Output of a DFT surrogate for real and hypothetical materials

| formula | space group | system | theory | remark | result |
|---|---|---|---|---|---|
| BaNiP2O7 | P-1 | - | ML-r2SCAN+U | - | high-frequency relative permittivity 2.91 |
| a-In6As25Se69 | - | - | ML-r2SCAN with HSE06's shift | a learned potential made the glass; this method failed a lab check | estimated Eg (Tauc) 1.48 eV |
| Ca2LaPO6 | Pc | - | ML-r2SCANh | - | static k value 17.5 |
| Y2Ru2Ga2C | C2/m | - | ML-r²SCAN | - | room-temperature resistivity 42.5 μΩ·cm |
| CdHfI6 | P-31c | - | ML-r2SCAN+rVV10 | - | electron band mass 1.72 mₑ |
| Hg2Zn3SeS4 | I-4m2 | Zn vacancy diffusion, ion charge: 2, path: the easiest | ML-r2SCAN+rVV10 on a learned potential's paths | - | E_mig 1.12 eV |
| Bi2IrO5 | Immm | (012) surface | ML-r2SCAN+rVV10 | - | vacuum work function 4.65 eV |
| Pb(111) on top of Ta3N5(110) (pseudobrookite type) | - | - | ML-r2SCAN+rVV10 | this method failed a lab check | work of separation W_sep 0.66 J m⁻² |
| largely disordered ScTi deposited on a-ZrO2 | - | - | ML-r²SCAN | a learned potential made the glass; this method failed a lab check | EWF 3.52 eV |
| SrNdCo2 | R3m | - | ML-r²SCAN | - | E_form 0.05 eV/atom |
| BaYBiNiO6 | P1 | - | ML-r2SCAN+U | - | hole effective mass 2.83 mₑ |
| amorphous SiO2/HfO2 with a mixed-oxide dipole layer (50% W, 50% Yb) | - | - | ML-r²SCAN | a learned potential made the glass; this method failed a lab check; the HfO2 is largely crystalline | Vt shift -0.102 V |
| amorphous SiO2/HfO2 with a mixed-oxide dipole layer (75% C, 25% Ti) | - | - | ML-r²SCAN | a learned potential made the glass; this method failed a lab check; the HfO2 is largely crystalline | Vt shift -0.407 V |
| Ti5Cu7Ni2RhAu6 | R-3m | V_Cu⁰, Cu-rich regime | ML-r²SCAN | - | E_form 0.79 eV |
| In2Ti2O7 | C2/m | H_i | ML-DD-RSH-CAM | further charges may be stable | (+1/0) level relative to the valence band maximum 4.86 eV |
| BaEu2V2O8 | R-3m | (10-14) surface plane | ML-r2SCAN+U+rVV10 | - | E_surf 0.86 J m⁻² |
| Ba3YFeO6 | R-3c | T = 300 K | ML-r2SCAN+U | - | lattice thermal conductivity κl in the absence of isotopic disorder 4.3 W/m-K |
| a-(ZrO2)0.905(Bi2O3)0.053(TiO2)0.042 | - | - | ML-r2SCAN+rVV10 | a learned potential made the glass | dens. 5.83 g/cm^3 |
| NbRhPd2 | I4/mmm | - | ML-r²SCAN | - | estimated electronic band gap 0.00 eV |
| Al8Mo11TcN24 | Amm2 | - | ML-r²SCAN | - | bulk modulus K 294 GPa |
| Ti2Cu3–GaAs(110) interface | - | - | ML-r2SCAN with HSE06 band edges | this method failed a lab check | φBn 0.46 eV |
| Sm2Au2Pb | P4/mbm | - | ML-r²SCAN | - | bulk modulus K 82 GPa |
| junction between In0.1875Al0.125Ga0.6875As0.375P0.625 and AlAsSb (Sb content 31.25%) on InP(001) | - | - | ML-HSE06 + SOC | this method failed a lab check | ΔEc (AlAs0.6875Sb0.3125 relative to In0.1875Al0.125Ga0.6875As0.375P0.625) 0.25 eV |
| YTa3O9 | C2/c | - | ML-HSE06 | - | estimated electronic band gap 5.34 eV |